Rough figures, taken from calculations and perturbed at random

approximate r2SCAN run on Pt [Fm-3m], interstitial H atom, fcc finished: migration enthalpy (in all three dimensions) = 0.32 eV
approximate r2SCAN run on TiO2 [P42/mnm], Sc on the Ti site paired with a Ti vacancy with charge -5, rutile (remark: The guest and the vacancy have formal charges of one sign, so they may repel, and be kept together only by the definition) finished: long-range migration barrier (in all three dimensions) = 2.15 eV
approximate r2SCAN run on Ru [P63/mmc], Al migration by the vacancy mechanism, hcp, on Ru's site, paired with a vacancy of Ru finished: energy barrier for diffusion (excluding formation) (in all three dimensions) = 2.13 eV
approximate r2SCAN run on BN [F-43m], 0 state of Ag on interstitial sites, zinc-blende, unpaired electrons: 1 finished: diffusion barrier (in all three dimensions) = 2.87 eV
approximate r2SCAN run on fluorite-type NiSi2, substitutional Mo on the Ni sublattice diffusing with a Ni vacancy (remark: In r2SCAN the search met a form with two or more host atoms on other elements' sites, 2.7 eV under the path's top; The r2SCAN search in 96 sites also met a path whose top is at only about 2.5 eV) finished: migration enthalpy (in all three dimensions) = 2.75 eV
approximate r2SCAN run on Ta [Im-3m], Mo substituting Ta and migrating via a Ta vacancy, bcc finished: kinetic barrier to long-range diffusion (in all three dimensions) = 1.94 eV
approximate r2SCAN run on LiTaO3, Cl(i) in charge state -1, rhombohedral (remark: In r2SCAN another form that isn't compact lies up to 0.3 eV below the one that the barrier counts from) finished: hopping barrier for long-range diffusion (in all three dimensions) = 1.24 eV
approximate HSE06 run on α-quartz SiO2, +1 state of Cu_i finished: migration energy (along [0 0 1]) = 0.28 eV
approximate r2SCAN run on zinc-blende CdTe, Zn atom at an interstitial site with charge +2 finished: migration enthalpy (in all three dimensions) = 0.86 eV
approximate r2SCAN run on Al2O3, mobile interstitial Ga in the +3 charge state, θ-phase finished: energy barrier for diffusion (excluding formation) (along [0 1 0]) = 0.28 eV
approximate HSE06 run on ZnS, +1 state of Sb atom at an interstitial site, zinc-blende finished: long-range migration barrier (in all three dimensions) = 0.93 eV
approximate r2SCAN run on rhodium (Rh), vacancy-mediated vanadium diffusion on the Rh sublattice finished: migration barrier for 3D percolation = 2.05 eV
approximate HSE06 run on LaAlO3 [R-3c], Sb_int(+3), rhombohedral finished: energy barrier for diffusion (excluding formation) (in all three dimensions) = 1.66 eV
approximate r2SCAN run on CaF2, Pt in interstitial configuration [+2], fluorite-type finished: long-range migration barrier (in all three dimensions) = 1.92 eV
approximate HSE06 run on La2O3, mobile interstitial Mo in charge state +6, hexagonal finished: migration barrier (within the (0 0 1) plane) = 1.39 eV
approximate r2SCAN run on WS2 [P63/mmc], Fe(i) with charge +1, bulk 2H, unpaired electrons: 3 finished: activation energy for migration (within the (0 0 1) plane) = 0.44 eV